At the ML-r2SCAN with HSE06's shift level, glassy Ba0.39Hf0.35Y0.26O1.48 (remark: a learned potential made the glass; this method failed a lab check) shows an estimated optical band gap (Tauc) of 5.11 eV. According to ML-r2SCAN+rVV10, C4H4Br4O2Zn (C2/m) has an electron effective mass of 4.5 m_e.